{"formula": "Au4PtIr3Bi4In4", "sg": "P2_1/m, monoclinic", "xc": "ML-r²SCAN", "estimated VBM–CBM gap [eV]": 0.00}